Estimates, from a fitted model

# ML-estimated formation enthalpy [eV atom⁻¹]; ML-estimated Debye temperature [K]; ML-estimated thermal conductivity [W/(m K)]
HBrO₃ | -0.25 247 1.5
Si0.1Pb0.9O2 | -1.12 311 5.6
Zr₃Li₅NaTb₂N₈ | -1.36 559 3.0
AlCl₃O₉ (P6₃, hexagonal) | -0.55 313 2.7
Sn₃ZrS₂Br₆ | -1.06 157 0.46
Sc₁₃Si₄ (Pbam, orthorhombic) | -0.61 428 3.7
Zr2MnI | -0.55 254 4.0
Sr4Al6SeO16 | -3.15 452 3.0
Ho2Mg3Sn3 | -0.56 275 19
Rb2Ge2O7 | -1.47 262 1.8
Pt₈Fe (I4/mmm, tetragonal) | -0.10 257 33
PtBr₂ (platinum(II) bromide) | -0.32 123 3.8
Ag₃TaO₄ | -1.40 195 1.3
Zr₂Ge | -0.84 400 28
OClN (R3m) | 0.02 173 2.2
Ga₆Al₄Eu₂Se₁₇ | -1.12 225 0.9
PtHf₃ | -0.68 198 7.5
AgMgBrCl₄ | -1.19 176 0.60
CoW₉ | 0.04 360 28
VYb₂ | 0.07 159 2.4
Sc₃ClO₄ | -3.67 542 7.7
Pd₄Bi | -0.22 200 23
AgH (silver hydride) | 0.19 233 3.5
Hf₀.₄Ce₀.₆O₂ | -3.81 444 7.3
Fe₂Tl₃Sc₄F₂₁ | -3.32 313 1.5
Ho₂₁Cs₆Te₃₄F | -1.62 159 0.9
LiSc3I6O20 | -1.33 274 1.3
Cr2CdF8 | -2.80 360 2.2
SrGa | -0.45 232 11
Co₀.₇Fe₀.₃S₀.₈₉ | -0.52 384 4.1
Cu3NiSe2 | -0.22 223 2.2
Co0.07Mg0.93O (Fm-3m) | -2.97 885 12